| Formula | Symmetry | Functional | Remark | Result |
|---|---|---|---|---|
| FrAc2SbTe2 | No. 5 | ML-r2SCAN+rVV10 | - | conduction-band effective mass 0.42 mₑ |
| amorphous Ti52Hf29Cu19 oxide | - | ML-r2SCAN+rVV10 | a learned potential made the glass | Young's modulus E 123 GPa |
| Au2MgCdIr2 | No. 72 | ML-r2SCAN+rVV10 | - | formation enthalpy -0.12 eV/atom |
| Sb(0001) on a Ti-terminated Mn5Si3-structured Ti5Si3(0001) substrate | - | ML-r2SCAN+rVV10 | this method failed a lab check | work of separation (WoS) 1.94 J/m^2 |
| amorphous Sn1O1.22N0.52 on Si | - | ML-r2SCAN with hybrid band edges | a learned potential made the glass; this method failed a lab check | conduction-band offset ΔEc (insulator relative to the semiconductor) -0.77 eV |
| CdCo2S3 | No. 9 | ML-DFT (r2SCAN) | - | K0 70 GPa |
| a-SiO2/a-HfO2 interface with ThO_x interlayer | - | ML-DFT (r2SCAN) | a learned potential made the glass; this method failed a lab check; the HfO2 is largely crystalline | threshold voltage shift -0.413 V |
| orthorhombic PtSi(100) on rhombohedral RbLaS2(0001) | - | ML-r2SCAN+rVV10 | this method failed a lab check | work of interfacial separation 0.36 J/m^2 |